Surrogate-model predictions

monoclinic HfO2, interstitial Li next to interstitial N | estimated HSE06 (remark: shallow levels aren't counted) | transition level above valence band (+4/+3): 0.96 eV